# Surrogate-model predictions for real and hypothetical materials (not simulated directly)

Calculations on Al3SbO7 in Cmcm (at 300 K) with ML-r²SCAN yield a lattice thermal conductivity κ_pure of isotopically pure material of 10.6 W m⁻¹ K⁻¹.
With ML-r²SCAN, we obtain for Ga5Sc3Nd2Sr10Te10Se15 in P1 (at 300 K) a lattice thermal conductivity κ_pure of isotopically pure material of 0.69 W m⁻¹ K⁻¹.
Calculations on SrMg2ZnF8 in Cmmm (at 300 K) with ML-r²SCAN yield a lattice thermal conductivity κ_pure of isotopically pure material of 3.6 W m⁻¹ K⁻¹.
Calculations on Sn3ZnCa2As2P4 in P2_1/m (temperature: 300) with ML-r2SCAN+rVV10 yield a κ_L (avg., isotopically pure, 300 K, r2SCAN-BTE) of 2.04 W m⁻¹ K⁻¹.
Calculations on ordered Sr3Sn0.5Ge0.5O in P-1 with ML-r²SCAN yield a κ_L (avg., isotopically pure, 300 K, r2SCAN-BTE) of 1.39 W m⁻¹ K⁻¹.
Calculations on the calcium hafnium tantalum oxide Ca7Hf2Ta4O21 in R-3m (at 300 K) with ML-r²SCAN yield a lattice thermal conductivity κ_pure of isotopically pure material of 2.44 W m⁻¹ K⁻¹.
With ML-r2SCAN+rVV10, we obtain for TbSb3S6 in P4/mmm (at 300 K) a lattice thermal conductivity κ_pure of isotopically pure material of 1.70 W m⁻¹ K⁻¹.
Calculations on Na3Al3InP5 in P-43m (temperature: 300) with ML-r²SCAN yield a κ_L (avg., isotopically pure, 300 K, r2SCAN-BTE) of 2.55 W m⁻¹ K⁻¹.
With ML-r²SCAN, we obtain for Sr3SiO in Pnma a κ_L (avg., isotopically pure, 300 K, r2SCAN-BTE) of 2.42 W m⁻¹ K⁻¹.
With ML-r²SCAN, we obtain for the europium iodide EuI2 in Pnnm a κ_L (avg., isotopically pure, 300 K, r2SCAN-BTE) of 0.65 W m⁻¹ K⁻¹.
With ML-r²SCAN, we obtain for K2Mg3O4 in P-1 a κ_L (avg., isotopically pure, 300 K, r2SCAN-BTE) of 3.5 W m⁻¹ K⁻¹.
Calculations on Ca2Nb2O7 in P31 with ML-r²SCAN yield a κ_L (avg., isotopically pure, 300 K, r2SCAN-BTE) of 2.09 W m⁻¹ K⁻¹.
With ML-r²SCAN, we obtain for Mn5Pd3Pt2O20 in R-3 (temperature: 300) a κ_L (avg., isotopically pure, 300 K, r2SCAN-BTE) of 49 W m⁻¹ K⁻¹.
With ML-r²SCAN, we obtain for ZnPd3S7 in Pnma (temperature: 300) a κ_L (avg., isotopically pure, 300 K, r2SCAN-BTE) of 12.3 W m⁻¹ K⁻¹.
Calculations on TmHoO2F2 in Cmc2_1 (at 300 K) with ML-r²SCAN yield a lattice thermal conductivity κ_pure of isotopically pure material of 5.4 W m⁻¹ K⁻¹.
With ML-r²SCAN, we obtain for Ga5AgBe10Cu4S20 in I-4 (temperature: 300) a κ_L (avg., isotopically pure, 300 K, r2SCAN-BTE) of 6.2 W m⁻¹ K⁻¹.